Predictions of a model fitted to DFT for known or invented materials (not calculations).

According to ML-PBE0, Fe24Ge5TcO48 (P2/m, no. 10) has a predicted band-gap energy of 3.13 eV.
At the ML-r²SCAN+rVV10 level, the Os(0001) (P63/mmc)/HfSiO4(100) (I41/amd) interface (remark: this method failed a lab check) shows an ideal work of separation of 1.31 J/m2.
At the ML-r2SCAN level, C6H8GdNO9S (P-1, no. 2) (remark: without LO-TO splitting) shows a maximum zone-center phonon frequency (no LO-TO splitting) of 3664 1/cm.
According to ML-r2SCAN, copper gold selenide (CuAu2Se4) (P-3, no. 147) has a modulus of elasticity in shear of 13.5 GPa.
At the ML-HSE06 level, Cu2GeS4 (Fd-3m, no. 227) shows a predicted band-gap energy of 0.00 eV.
According to an ML model of a learned potential, amorphous 54.8Al2O3·19.1Ta2O5·26.1SiO2 has a ρ_mass of 4.11 g/cm3.
According to ML-r²SCAN with hybrid band edges, the ZnS0.73N0.18/4H-SiC insulator-semiconductor interface (remark: a learned potential made the glass; this method failed a lab check) has a CBO (Zn1S0.73N0.18 minus 4H-SiC) of -0.12 eV.
According to ML-r2SCAN, a crystalline Tc3IrN4/Al2O3 stack, with 2 O/nm² at the interface (remark: a learned potential made the glass; this method failed a lab check) has an effective work function of 4.77 eV.
At the ML-r2SCAN level, CaIn6TeW4O18 (Iba2, no. 45) (at 300 K) shows a lattice thermal conductivity κl in the absence of isotopic disorder of 1.72 W/(m·K).
At the ML-r2SCAN level, the V-Ni-Ag compound VNi6Ag (P4/mmm, no. 123) shows a Drude plasma frequency of 3.21 eV.
According to ML-r2SCAN, a-Ti63Y25Zr12 (remark: a learned potential made the glass; the modulus is about 15% above a fully relaxed glass's) has an elastic modulus (E) of 60 GPa.
At the ML-DD-RSH-CAM level, O on N's site in Ta3N5 (Cmcm) (remark: further charges may be stable) shows a (0/1+) level relative to the valence band maximum of 2.37 eV.
According to ML-r²SCAN and r²SCAN+rVV10, Zn2GeP2Te (I-4m2, no. 119) has an ε(0) of 12.5.
According to ML-r²SCAN+rVV10, amorphous 50.4Ga2O3·23.5In2O3·13.9SnO2·12.2ZnO (remark: a learned potential made the glass) has an energy of formation from the elements of -1.90 eV per atom.
At the ML-r2SCAN level, Na2FeAg5F18 (C2/c) shows an effective mass of a hole (m*h) of 7.1 mₑ.
According to ML-r2SCAN, the Mn-Co-Fe-In compound MnCoFeIn (F-43m, no. 216) has a Drude plasma frequency of 3.55 eV.
According to ML-r²SCAN+rVV10, the (1 0 0) surface of Ho-Mg-Ga-Bi compound Ho5MgGa2Bi4 (I-4m2, no. 119) has an E_vac − EF of 3.98 eV.
According to ML-r²SCAN+rVV10, PrCuAg3AsP2 (I212121) (remark: 4f levels left out) has a predicted band-gap energy of 0.00 eV.
At the ML-r2SCAN level, magnesium iridium germanide (Mg2Ir2Ge3) (C2/m, no. 12) shows a predicted band-gap energy of 0.00 eV.
At the ML-HSE06 level, CoFeCrO4 (P4122) shows a high-frequency dielectric constant of 5.03.
At the ML-r²SCAN on a learned potential's paths level, interstitial Pt diffusion in Y2TaIr2PtSb3 (I-4m2, no. 119) (path: the easiest) shows a migration barrier of 1.14 eV.
According to ML-r2SCAN, NaSmB2O5 (P61, no. 169) has an effective mass of a hole (m*h) of 3.4 mₑ.
At the ML model of a dielectric-dependent hybrid with spin–orbit coupling level, the β-AlGaO3/β-(AlxIn1−x)2O3 (x = 0.75) heterojunction, coherently strained to (010)-oriented β-Ga2O3 (remark: this method failed a lab check) shows a conduction band offset ΔEc (positive if lower in β-AlGaO3) of -0.29 eV.
According to ML-r2SCAN, the Co-Ti-Y compound Co2TiY (Fm-3m, no. 225) has an E_form of -0.15 eV per atom.
According to ML-r2SCAN, Te in Al at 700 K has a GB segregation free energy of -1.08 eV.
According to ML-PBEsol, Rh7AsGe3 (P-1, no. 2) has a compression modulus of 205 GPa.
According to ML-r2SCAN, the (10-11) surface of calcium zinc silicide (Ca2Zn15Si2) (R-3m, no. 166) has a surface energy of 0.96 J/m2.
At the ML-r2SCAN level, Sn3Ge6Au11 (P1, no. 1) shows a room-temperature resistivity of 61 μΩ-cm.
At the ML-r²SCAN with HSE06 band edges level, the interface between Mo3S4 and GaN(10-10) (remark: this method failed a lab check) shows an n-type Schottky barrier height of 1.23 eV.
According to ML-r2SCAN, the gold–antimony anti-site defect pair in Au3Sb3O11 (Pn-3, no. 201) (charge: 0) has a site-exchange energy for two neighboring atoms of 2.37 eV.
According to ML-r2SCAN, amorphous 42.9Y2O3·30SiO2·27.1MgO (remark: a learned potential made the glass) has a predicted gap with tail states of 4.24 eV.
At the ML-r2SCAN level, the (1 0 0) surface of Zr-Pt-Ir compound ZrPtIr (Pnma, no. 62) shows an E_vac − EF of 3.91 eV.